Estimates for ideal, clean interfaces

Calculations on Fm-3m SrSe(100) on Fm-3m PbS(100) with ML-estimated r2SCAN+rVV10 yield a W_sep of 0.9 J m⁻².
With ML-estimated r2SCAN+rVV10, we obtain for a tetragonal NbAs(101)/tetragonal CuAlS₂(101) stack (remark: this method failed a lab check: work of separation) a W_sep of 1.68 J m⁻².
With ML-estimated r2SCAN+rVV10, we obtain for a hexagonal Ta₂GaC(0001)/trigonal Si₃N₄(10-10) stack (remark: this method failed a lab check: work of separation) a W_sep of 3.56 J m⁻².
Calculations on a cubic InP(110)/orthorhombic MgTi₂O₅(001) stack with ML-estimated r2SCAN+rVV10 yield a W_sep of 0.55 J m⁻².
Calculations on Fddd TiGe2(010) on I4/mcm V5Si3(110) with ML-estimated r2SCAN+rVV10 yield a W_sep of 3.52 J m⁻².
Calculations on R-3m Bi(0001) on Fm-3m Ir(110) with ML-estimated r2SCAN+rVV10 yield a W_sep of 2.66 J m⁻².
Calculations on a cubic LuMg(100)/trigonal MgO₂H₂(0001) stack with ML-estimated r2SCAN+rVV10 (remark: this method failed a lab check: work of separation) yield a W_sep of 0.8 J m⁻².
Calculations on Al(001) on top of Ni₂B(112) with ML-estimated r2SCAN+rVV10 (remark: this method has passed no lab check, and failed one on pairs that react) yield a W_sep of 3.84 J m⁻².
Calculations on an orthorhombic Y₄C₅(100)/tetragonal TiGa₃(101) stack with ML-estimated r2SCAN+rVV10 yield a W_sep of 1.61 J m⁻².
Calculations on a monoclinic BiSe₂(10-1)/rhombohedral RbYS₂(11-20) stack with ML-estimated r2SCAN+rVV10 yield a W_sep of 0.73 J m⁻².
Calculations on an orthorhombic TaB(010)/rhombohedral MoS₂(0001) stack with ML-estimated r2SCAN+rVV10 (remark: this method failed a lab check: work of separation) yield a W_sep of 1.95 J m⁻².
Calculations on Ta(110) on top of NaCl(110) with ML-estimated r2SCAN+rVV10 (remark: this method failed a lab check: a work of adhesion's change between two substrates) yield a W_sep of 0.66 J m⁻².
With ML-estimated r2SCAN+rVV10, we obtain for a hexagonal Os(10-11)/orthorhombic SrSn(001) stack a W_sep of 2.47 J m⁻².
Calculations on Pnnm CrB4(100) on Pm-3m NbIr3(100) with ML-estimated r2SCAN+rVV10 yield a W_sep of 5.67 J m⁻².
With ML-estimated r2SCAN+rVV10, we obtain for a cubic Si(100)/tetragonal Zn₃P₂(001) stack a W_sep of 1.28 J m⁻².
Calculations on a cubic LaBi(100)/hexagonal Ti₂AlN(10-10) stack with ML-estimated r2SCAN+rVV10 yield a W_sep of 1.15 J m⁻².